Values estimated by a neural network for known or invented materials (not first-principles results).

When amorphous Si76Co24 oxynitride with 59% N is calculated with ML-r2SCAN with HSE06's shift (remark: a learned potential made the glass; this method failed a lab check), the predicted Tauc gap energy ET is 3.81 eV.